Q: What does ML-r2SCAN+rVV10 with HSE06 band edges give for P-3m1 Ta2C(0001) on I-42d AgAlTe2(110) (remark: this method failed a lab check)?
A: The n-type Schottky barrier is 0.71 eV.

Q: What does ML-DFT (r2SCAN) give for crystalline W3AlN4 on top of alumina, with 7 O/nm² at the interface (remark: a learned potential made the glass)?
A: The work of separation W_sep without relaxation is 3.77 J m-2.

Q: What does ML-DFT (r2SCAN) give for AuCa2SrBa (No. 123)?
A: The E_f is -0.35 eV atom⁻¹.

Task: estimate the ML-DFT (r2SCAN) result for amorphous Sb27Sn9Se44Te20 (remark: a learned potential made the glass).
Answer: εs 34.6

Task: estimate the ML-DFT (r2SCAN) result for Al9Zn2Mg3 (No. 71).
Answer: predicted energy gap 0.00 eV

Task: estimate the ML-r2SCAN+rVV10 result for Cmc21 Si2N2O(010) on P63/mmc MoS2(0001) (remark: this method failed a lab check).
Answer: work of separation 0.36 J m-2

Q: What does ML-DFT (PBEsol) give for Cr2HfC6 (No. 71)?
A: The shear modulus G is 145 GPa.

Task: estimate the ML-r2SCAN+rVV10 result for In3Ir2 (No. 164).
Answer: E_f -0.21 eV atom⁻¹